Surrogate-model predictions

When a Mo₅Si₃(110) [I4/mcm]/RuB₂(001) [Pmmn] junction is calculated with ML-predicted r²SCAN+rVV10, the work per unit area to separate the interface into two free surfaces is 4.6 J m-2.
We ran ML-predicted r²SCAN+rVV10 on an YSi₂(101) [I4₁/amd]/PrMg(110) [Pm3̄m] junction and found that its work per unit area to separate the interface into two free surfaces is 2.2 J m-2.